{"formula": "F4Rb2Zn", "sg": "P21/m", "xc": "ML-r2SCAN", "predicted band gap [eV]": 5.39}